Estimated by a model fitted to DFT

Within surrogate r2SCAN+rVV10, P63/mmc Co(0001) on P42/m PdS(001) (remark: this method failed a lab check: work of separation) is found to have a work of separation (WoS) of 2.7 J/m².

Pnma Co2Si(100) on Pm-3n V3Sn(100) was studied in surrogate r2SCAN+rVV10, where its work of separation (WoS) equals 5.4 J/m².

Nb3S4 (10-10) [P63/m] grown on GeSe (001) [Pnma] was studied in surrogate r2SCAN+rVV10 (remark: this method failed a lab check: work of separation), where its work of separation (WoS) equals 1 J/m².

ZrSi2 (001) [Cmcm] grown on In2S3 (001) [I41/amd] was studied in surrogate r2SCAN+rVV10 (remark: this method failed a lab check: work of separation), where its work of separation (WoS) equals 0.9 J/m².

Within surrogate r2SCAN+rVV10, Ag (110) [Fm-3m] grown on Ru2B3 (10-10) [P63/mmc] is found to have a work of separation (WoS) of 2.7 J/m².

In (001) [I4/mmm] grown on TiGe2 (111) [Fddd] was studied in surrogate r2SCAN+rVV10, where its work of separation (WoS) equals 1.2 J/m².

Within surrogate r2SCAN+rVV10, Pm-3m FeCo(110) on R-3m NaLuS2(10-14) (remark: this method failed a lab check: work of separation) is found to have a work of separation (WoS) of 1.5 J/m².

Within surrogate r2SCAN+rVV10, Cu2SnTe3 (010) [Imm2] grown on Zr (10-11) [P63/mmc] is found to have a work of separation (WoS) of 2.4 J/m².

CuAlO2 (10-10) [P63/mmc] grown on BaTiO3 (100) [P4mm] was studied in surrogate r2SCAN+rVV10, where its work of separation (WoS) equals 1 J/m².

Fe4N (111) [Pm-3m] grown on Ta (110) [Im-3m] was studied in surrogate r2SCAN+rVV10, where its work of separation (WoS) equals 4.8 J/m².

LaPd3 (111) [Pm-3m] grown on ThSe (100) [Fm-3m] was studied in surrogate r2SCAN+rVV10, where its work of separation (WoS) equals 1.7 J/m².

Within surrogate r2SCAN+rVV10, Cu(001) on WO3(001) (monoclinic tungsten trioxide structure) (remark: this method failed a lab check: a work of adhesion's change between two substrates) is found to have an interfacial cleavage energy of 0.9 J/m².

TiRu (110) [Pm-3m] grown on LaCuO3 (01-12) [R-3c] was studied in surrogate r2SCAN+rVV10, where its work of separation (WoS) equals 6.6 J/m².

Within surrogate r2SCAN+rVV10, Pm-3m LaPb3(100) on Fm-3m Na2Te(110) (remark: this method failed a lab check: work of separation) is found to have a work of separation (WoS) of 0.7 J/m².

Within surrogate r2SCAN+rVV10, TiB2 (0001) [P6/mmm] grown on ZrNi3 (10-11) [P63/mmc] is found to have a work of separation (WoS) of 5.6 J/m².

Zn(0001) on Sr-ended SrHfO3(010) (orthorhombic perovskite structure) was studied in surrogate r2SCAN+rVV10 (remark: this method failed a lab check: a work of adhesion's change between two substrates), where its interfacial cleavage energy equals 0.9 J/m².